Properties predicted by machine learning for real and hypothetical materials (not first-principles results).

ML-r2SCAN+U shifted to the HSE06 gap predicts that GaPbF₆ (R3̄) has a refractive index in the long-wavelength limit of 1.64.
ML-r2SCAN+U shifted to the HSE06 gap gives WInBa₂O₆ (I4/mmm) a refractive index in the long-wavelength limit of 2.14.
ML-r2SCAN+rVV10 shifted to the HSE06 gap gives Tl₂LaRb₃Ge₃Se₃O₆ (P1̄) a refractive index in the long-wavelength limit of 2.13.
ML-r2SCAN+U shifted to the HSE06 gap gives C₁₄H₁₈O₈ (P3̄c1) a refractive index in the long-wavelength limit of 1.64.
ML-r2SCAN+rVV10 shifted to the HSE06 gap gives TcTl₂I₆ (Fm3̄m) a refractive index in the long-wavelength limit of 2.65.
ML-r2SCAN shifted to the HSE06 gap predicts that BaTiB₂O₆ (R3̄m) has a refractive index in the long-wavelength limit of 1.90.
ML-r2SCAN+rVV10 shifted to the HSE06 gap gives HgLaCsO₃ (Cmcm) a refractive index in the long-wavelength limit of 1.93.
ML-r2SCAN+rVV10 shifted to the HSE06 gap predicts that C₂₀H₁₃ClN₂S (P1̄) has a refractive index in the long-wavelength limit of 1.95.
ML-r2SCAN+U+rVV10 shifted to the HSE06 gap gives FeCo₃O₈ (C2/m) a refractive index in the long-wavelength limit of 2.94.
ML-r2SCAN shifted to the HSE06 gap predicts that Sr2Ge (Pnma) has a refractive index in the long-wavelength limit of 3.59.
ML-r2SCAN shifted to the HSE06 gap predicts that Er2O2S (P-3m1) has a refractive index in the long-wavelength limit of 2.15.
ML-r2SCAN+rVV10 shifted to the HSE06 gap predicts that Cd₂PbK₂Cl₆ (C2/m) has a refractive index in the long-wavelength limit of 1.82.
ML-r2SCAN shifted to the HSE06 gap+SOC predicts that Cs2Rb2ZnBi2 (R-3m) has a refractive index in the long-wavelength limit of 2.55.
ML-r2SCAN+U+rVV10 shifted to the HSE06 gap gives CrNa₄I₆ (P4/mnc) a refractive index in the long-wavelength limit of 1.91.
ML-r2SCAN shifted to the HSE06 gap+SOC predicts that GdBrF₄ (C2/c) has a refractive index in the long-wavelength limit of 1.66.
ML-r2SCAN shifted to the HSE06 gap predicts that As₂PuO₇ (R3̄m) has a refractive index in the long-wavelength limit of 1.70.